Machine-learning estimates, not calculations

compound; symmetry; case; theory; remark; result
monoclinic HfO2; -; C substituting for Hf next to Te substituting for O; ML-predicted HSE06; -; binding energy evaluated at mid-gap 3.01 eV
α-Al2O3; -; substitutional P on the Al sublattice next to interstitial Be; estimated HSE06; shallow levels aren't counted; transition level above valence band (-3/-4) 7.5 eV
diamond cubic Si; Fd-3m; complex of Cd replacing a Si atom and Pt at a Si site; surrogate HSE06; -; E_B (neutral) 1.73 eV
SiC; -; W_i [+3], 4H; ML-predicted r2SCAN; -; energy barrier for diffusion (excluding formation) 2.33 eV
monoclinic Ga2O3; -; nearest-neighbour pair of Br on the O sublattice and the N-on-O substitution; estimated HSE06; -; complex binding energy with E_F at mid-gap 0.21 eV
α-quartz SiO2; -; Fe_Si substitutional defect directly beside an interstitial Cu atom; estimated HSE06; -; binding energy in the neutral charge state 5.8 eV
monoclinic ZrO2; P21/c; nearest-neighbor pair of W on the Zr site and substitutional Al on the Zr sublattice; estimated HSE06; -; energy released by the reaction Al_Zr(-1) + W_Zr(+2) → Al_Zr–W_Zr(+1) 0.74 eV